Neural-network predictions for known or invented materials

Compound & Space group & Case & Method & Remark & Result \\
\hline
Na$_{2}$ZnBe$_{2}$O$_{4}$ & Cm & - & ML-r²SCAN & - & static dielectric constant κ 8.0 \\
ScSbO$_{4}$ & I4$_{1}$/a & - & ML-HSE06 & - & high-frequency dielectric constant 4.21 \\
amorphous Al58Tm42 oxynitride with 50% N & - & - & ML-r2SCAN+rVV10 & a learned potential made the glass & ρ 6.21 g/cm³ \\
Ba$_{2}$LaIn$_{4}$B$_{4}$N$_{4}$ (11$\bar{2}$3) & R3m & - & ML-PBEsol & - & surface energy γ 0.66 J m-2 \\
Mg$_{3}$BN$_{3}$ & P4/mmm & B-site Be (Be$_\text{B}$) & an ML model of the study of a defect (r2SCAN, against HSE06's band edges) & further charges may be stable & formation energy of the defect with the Fermi level at mid-gap, under growth conditions that favour it 0.31 eV \\
SiO$_{2}$/HfO$_{2}$ (amorphous, oxide dipole layer with Ca/Lu = 50/50, Ca + Lu dose: 10.9×10¹⁴ atoms/cm²) & - & - & ML-r²SCAN & a learned potential made the glass; this method failed a lab check; the HfO2 is largely crystalline & change in threshold voltage -0.593 V \\
Sr$_{2}$Ca$_{6}$Ag$_{8}$SbPd$_{3}$ (11$\bar{2}$0) & P3m1 & - & ML-r²SCAN & - & E$_{vac}$ − E$_{F}$ 3.12 eV \\
Ta$_{2}$Pt$_{5}$Ge & Pbam & - & ML-r²SCAN & - & compression modulus 244 GPa \\
P63/mmc Ru(10-10) on Pmc21 AlGaN2(110) [wurtzite (10-10)], fit 2 & - & - & ML-r2SCAN+rVV10 with HSE06 band edges & this method failed a lab check & E$_{c}$ − E$_{F}$ at the interface 2.18 eV \\
BiTa$_{3}$O$_{9}$ & P2$_{1}$/m & bismuth–tantalum anti-site defect pair, charge: 0 & ML-r²SCAN & - & formation energy of a close antisite pair 3.11 eV \\
RbSr$_{2}$GdO$_{6}$ & P2$_{1}$/c & - & ML-HSE06 & - & predicted E$_{gap}$ 4.56 eV \\
monolayer α-In2Se3 (octahedral In down) on TaSe2 & - & - & ML-r2SCAN+rVV10 & - & energy per unit area to separate the interface into unrelaxed slabs 0.24 J m-2 \\
CsYbSe$_{2}$ & P6$_{3}$/mmc & - & ML-r2SCAN+rVV10 & without LO-TO splitting & highest optical phonon frequency at Γ 184 cm^-1 \\
zinc selenide/AlGaAs (Al fraction 0.4375) on a (001) GaAs substrate & - & - & ML-HSE06 + spin-orbit coupling & this method failed a lab check & conduction band offset ΔE$_{c}$ (positive if lower in ZnSe) 0.34 eV \\
Fe4NiAl5 & Pmmm & - & ML-r²SCAN & - & plasma frequency 2.52 eV \\
AlGaN (Al fraction 0.125)/zinc oxide on a (0001) ZnO substrate & - & - & ML-HSE06 + spin-orbit coupling & this method failed a lab check & conduction band offset ΔE$_{c}$ (positive if lower in Al$_{0.125}$Ga$_{0.875}$N) -0.47 eV \\
amorphous Se51Al26Zr23 oxide & - & - & ML-r²SCAN & a learned potential made the glass & zero-frequency dielectric constant 9.8 \\
Rb3LaCe2Te6 & P-1 & interstitial Te & an ML model of the study of a defect (r2SCAN+rVV10, against HSE06's band edges) & further charges may be stable & formation energy of the defect with the Fermi level at mid-gap, under growth conditions that favour it 1.23 eV \\
Zr$_{5}$Ti$_{7}$O$_{24}$ & P2 & at 300 K & ML-r²SCAN & - & lattice contribution to thermal conductivity in the isotopically pure limit 2.42 W/(m K) \\
Sn4SSe3 & P213 & - & ML-HSE06 & - & predicted E$_{gap}$ 1.56 eV \\
Ag2In2SSe3 & C2 & In on Ag's site & ML-r2SCAN+rVV10 with HSE06 band edges & further charges may be stable & transition level ε(+1/0) measured from the VBM 1.07 eV \\
Cr$_{2}$Fe$_{2}$WO$_{8}$ & P2$_{1}$/c & - & ML-r2SCAN+U and HSE06 & - & static dielectric constant κ 15.7 \\
Ca & Im-3m & dilute Sr solute & ML-r²SCAN & - & solution energy E$_{sol}$ (elemental solute reference) 0.57 eV \\
Na2UGeO6 & P21/m & U and Ge on each other's sites, charge: 0 & ML-r²SCAN & - & formation energy of a close antisite pair 2.30 eV \\